A fitted model's guesses for real and hypothetical materials (not first-principles results):

1. Fe6Sb3F [P4/m]: ML-r²SCAN+rVV10 resistivity times mean free path along best axis 16.8 ×10⁻¹⁶ Ω m²
2. orthorhombic ordered In0.8Ga0.2N [No. 36]: ML-r2SCAN estimated least direct gap 0.31 eV
3. trigonal Ca2Rh3Ge [No. 164]: ML-r2SCAN elastic constant (C33) 193 GPa
4. tetragonal LiSn4CuO4(CO3)2 [No. 121]: ML-r2SCAN largest longitudinal e 0.34 C/m²
5. Y2RhZn3 [Cm]: ML-r2SCAN estimated band gap with spin-orbit coupling 0.00 eV
6. triclinic NbSb2O5Cl [No. 2]: ML-r²SCAN shifted to the HSE06 gap refractive index at 589 nm 2.36
7. Ag2InTiSe4 [P4/mmm]: ML-HSE06 estimated band gap with spin-orbit coupling 0.14 eV
8. orthorhombic TaOF3 [No. 19]: ML-r²SCAN shifted to the HSE06 gap efficiency of an ideal solar cell 0.5 μm thick by direct absorption 0.0 %